Estimates for ideal, clean interfaces

Calculations on cubic IrAs3(100)/hexagonal MoSe2(0001) with ML-predicted r2SCAN+rVV10 yield a work of separation (WoS) of 0.31 J/m2.
Calculations on orthorhombic CaAg(010)/rhombohedral NdAlO3(01-12) with ML-predicted r2SCAN+rVV10 (remark: this method failed a lab check: work of separation) yield a work of separation (WoS) of 1.47 J/m2.